| formula | theory | remark | result |
|---|---|---|---|
| tin-arsenic-antimony metallic glass (66 at.% Sn, 10 at.% As and 24 at.% Sb) | ML-r²SCAN+rVV10 | a learned potential made the glass | mass density (ρ) 6.11 g/cm³ |
| Os(0001) on GaN(11−20) (wurtzite structure) | ML-r²SCAN+rVV10 with HSE06 band edges | - | n-SBH 1.37 eV |